trigonal AlCu6Ni5Ge4 (space group #152) was studied in ML-r2SCAN meta-GGA, where its formation energy from the elements equals -0.17 eV per atom.

Within ML-r2SCAN meta-GGA, tetragonal Ca2MgNi4P3 (space group #115) is found to have a formation energy from the elements of -0.78 eV per atom.

Within ML-r2SCAN+U, BaCe2U2Cl8F4 (space group P-1) is found to have a formation energy from the elements of -3.05 eV per atom.

Within ML-r2SCAN meta-GGA, orthorhombic YSc3O6 (space group #26) is found to have a formation energy from the elements of -3.83 eV per atom.

Within ML-r2SCAN meta-GGA, tetragonal Ge2InAs2O (space group #140) is found to have a formation energy from the elements of -0.33 eV per atom.

tetragonal MgVZn6 (space group #123) was studied in ML-r2SCAN meta-GGA, where its formation energy from the elements equals -0.05 eV per atom.

orthorhombic RbPtAg (space group #74) was studied in ML-r2SCAN meta-GGA, where its formation energy from the elements equals -0.08 eV per atom.

Within ML-r2SCAN meta-GGA, tetragonal MnSrTe2 (space group #115) is found to have a formation energy from the elements of -1.24 eV per atom.

Within ML-GGA-PBEsol, orthorhombic Ca8Sc3In3O7 (space group #65) is found to have a formation energy from the elements of -2.25 eV per atom.

hexagonal Sr6Mn8V7Ge9 (space group #190) was studied in ML-r2SCAN meta-GGA, where its formation energy from the elements equals -0.35 eV per atom.

Within ML-r2SCAN meta-GGA, V2TeC (space group R-3m) is found to have a formation energy from the elements of -0.36 eV per atom.

Within ML-r2SCAN+U, orthorhombic K2Cr2FeNi2F15 (space group #62) is found to have a formation energy from the elements of -2.81 eV per atom.